Every entry in this file is a machine-learned estimate of what the listed functional would return, not a calculated or measured result. Some random noise has been added.

Density functional theory with estimated HSE06 puts the full dissociation energy (cost of separating the cluster into a vacancy and individual dopants, all neutral) for the vacancy-centred BGeV cluster in Si at 0.98 eV.
Estimated interfacial dopant segregation energy for B occupying one Si site at the interface between TiB and Si(110) (remark: an idealized interface) (estimated r2SCAN): -1.2 eV.
For a pair made of Pd in an interstitial position and a substitutional La dopant in diamond cubic silicon (Fd-3m), the E_bind for neutral defects (positive = bound) expected from estimated HSE06 is 2.14 eV.
Using estimated HSE06, we find that the E<sub>bind</sub> (neutral pair from neutral constituents, > 0 is attractive) for vanadium substituting for Ga adjacent to interstitial H in 3C-gallium monophosphide is about 1.46 eV.
The binding energy of the added interstitial obtained with estimated HSE06 for one Mo atom in an interstitial position attached to a vacant site bordered by two B in substitutional positions in diamond cubic Si (remark: all defects neutral) is 4.3 eV.
Property: binding energy (positive if they attract) (between neutral defects); system: a complex of Sr on a lattice site and B at an interstitial site (Sr_C–B_i) in cubic C (Fd-3m, #227); estimated HSE06 value: 5.7 eV.
The table lists the estimated r2SCAN+rVV10 impurity-modified work of separation for the CuPd(110)/SiO$_{2}$(111) (α-cristobalite structure) stack with N at a coverage of 0.33 ML between the layers (remark: this method failed a lab check: a work of adhesion's change between two substrates) as 0.6 J/m2.
The interfacial dopant segregation energy for an interstitial vanadium atom placed at the Cd-on-Si(100) interface (remark: an idealized interface), according to estimated r2SCAN, is -1.1 eV.
Estimated HSE06 | the Au–Ni complex (Au<sub>i</sub>–Ni<sub>Ge</sub>) in diamond-cubic germanium | binding energy (positive if they attract) (between neutral defects) | 1.5 eV
